Neither calculated nor measured, every value below is a machine-learned model's estimate of what the named method would find. Some random noise has been added.

ML-predicted HSE06 hybrid DFT binding energy of the complex (neutral pair from neutral constituents, energy cost of separating the pair) for interstitial Mn next to interstitial Pt in zinc-blende GaSb (F-43m): 1.3 eV.
Note that the ML-predicted r2SCAN meta-GGA bulk-to-interface transfer energy (dopant energy at the best interface site minus that in the semiconductor) for substitutional Bi in the interfacial region of ZrW2 (relaxed from COD 1540828)/Si(001) (remark: an idealized interface) is -0.97 eV.
The ML-predicted r2SCAN meta-GGA functional places the segregation energy (dopant energy at the best interface site minus that inside the semiconductor) for the B-on-Si substitution placed at the Ni2In3-on-Si(001) interface (remark: an idealized interface) at -0.6 eV.
ML-predicted HSE06 hybrid DFT predicts the binding energy (positive if they attract) (between neutral defects) for a complex of a vanadium interstitial and a substitutional Be impurity at the Ge site in rutile GeO2 to be about 6.86 eV.
With the ML-predicted HSE06 hybrid DFT functional, the interstitial binding energy (relative to the existing neutral cluster and a distant neutral interstitial, positive if bound) for O at an interstitial site bound to the N2V complex in diamond-cubic Ge works out to 2.17 eV.
For reference, the ML-predicted HSE06 hybrid DFT E_b (neutral pair from neutral constituents, positive means attraction) for the vacancy-Co pair (v(O)–Co(N)) in sinoite (Si₂N₂O) is 2.3 eV.
